Gd8Ga2Cu2O17 [P-1], (100) surface by ML-r²SCAN+U → ionisation energy 5.60 eV
magnesium nickel antimonide (MgNi₄Sb₂) [P4/mmm, #123], (1 1 3)-oriented surface by ML-r2SCAN → specific surface energy 1.03 J/m²
Zr₀.₇₄N₀.₂₆ glass (ρ = 2.463 g/cm³) by ML-r²SCAN+rVV10 (remark: a learned potential made the glass) → elastic modulus (E) 132 GPa
beta-aluminum fluoride by ML-r2SCAN → predicted band gap 7.71 eV